Estimated by a model fitted to DFT

Calculations on PrPt2(110) (Fd-3m)/K2PtCl6(110) (Fm-3m) with ML-predicted r²SCAN+rVV10 (remark: this method failed a lab check: work of separation) yield a work per unit area to separate the interface into two free surfaces of 1.69 J m-2. With ML-predicted r²SCAN+rVV10, we obtain for VH2(110) (Fm-3m)/TiPtGe(110) (F-43m) (remark: this method failed a lab check: work of separation) a work per unit area to separate the interface into two free surfaces of 3.07 J m-2. With ML-predicted r²SCAN+rVV10, we obtain for WC(11-20) (P-6m2)/Al(110) (Fm-3m) a work per unit area to separate the interface into two free surfaces of 3.62 J m-2. With ML-predicted r²SCAN+rVV10, we obtain for PtTe2(0001) (P-3m1)/VNi3(001) (I4/mmm) a work per unit area to separate the interface into two free surfaces of 2.24 J m-2. Calculations on Fm-3m Ir2P(100) on R-3m TlErS2(0001) with ML-predicted r²SCAN+rVV10 (remark: this method failed a lab check: work of separation) yield a work per unit area to separate the interface into two free surfaces of 1.06 J m-2. With ML-predicted r²SCAN+rVV10, we obtain for Tm2O2S(0001) (P-3m1)/SrGeO3(10-1) (C2/c) a work per unit area to separate the interface into two free surfaces of 0.79 J m-2. With ML-predicted r²SCAN+rVV10, we obtain for the Sc(0001)/O-terminated PtCoO2(01−11) interface (remark: this method has passed no lab check, and failed one on pairs that react) a reversible work per unit area to separate the interface into two free surfaces of 5.15 J m-2. Calculations on C2/m TaSb2(001) on F-43m TiCoSb(110) with ML-predicted r²SCAN+rVV10 (remark: this method failed a lab check: work of separation) yield a work per unit area to separate the interface into two free surfaces of 2.75 J m-2.